In place of calculations or measurements, all entries below give a machine-learned model's estimate of what the named method would yield. Some random noise has been added.

For Nb(110)/wurtzite-type GaN(10-10) with C at a coverage of 1/2 ML between film and substrate (remark: not checked against measurements), the work of separation at the estimated r2SCAN meta-GGA level of theory is 2.1 J m-2.
Applied to As occupying one Si site at the interface between Re (hcp) and SiGe(110) (remark: an idealized interface), estimated r2SCAN meta-GGA gives the interface segregation energy as -0.8 eV.
System: the Cr-Cu pair (Cr_Ge–Cu_Ge) in diamond-cubic germanium (Fd-3m); functional: estimated HSE06 hybrid DFT; binding energy (positive if they attract) (between neutral defects): 0.62 eV.
The estimated r2SCAN meta-GGA result for the energy of segregation (dopant at the optimal interface site minus dopant in the semiconductor) of interstitial Na placed at the Na-on-Si(110) interface (remark: an idealized interface) is about -1.5 eV.
